At the ML-r2SCAN+rVV10 with HSE06 band edges level, F-43m TaRuSb(110) on C2/m Ga2O3(100) shows a valence band step from Ga2O3 to TaRuSb of 3.47 eV. At the ML-r2SCAN+rVV10 with HSE06 band edges level, ZnF2(110) grown on SrO2(001) shows a valence band step from SrO2 to ZnF2 of -4.07 eV. According to ML-r2SCAN+rVV10 with HSE06 band edges, ZnSiO3(110) grown on cubic CdS(110) has a valence band step from CdS to ZnSiO3 of -1.76 eV. According to ML-r2SCAN+rVV10 with HSE06 band edges, hexagonal MoS2(0001) grown on AlScAs2(100) (P-4m2) [zincblende (110)] has a valence band step from AlScAs2 to MoS2 of -0.32 eV. According to ML-r2SCAN+rVV10 with HSE06 band edges, ZnSiN2(100) grown on PrOBr(001) (remark: 4f levels left out) has a valence band step from PrOBr to ZnSiN2 of 0.86 eV. At the ML-r2SCAN+rVV10 with HSE06 band edges level, Al4C3(0001) grown on monoclinic Ga2O3(100) shows a valence band step from Ga2O3 to Al4C3 of 3.27 eV. According to ML-r2SCAN+rVV10 with HSE06 band edges, P4/nmm SrHCl(001) on P-43m Cu3TaTe4(110) has a valence band step from Cu3TaTe4 to SrHCl of -2.43 eV. According to ML-r2SCAN+rVV10 with HSE06 band edges, BaSnO3(100) grown on CaSe(100) has a valence band step from CaSe to BaSnO3 of -2.29 eV.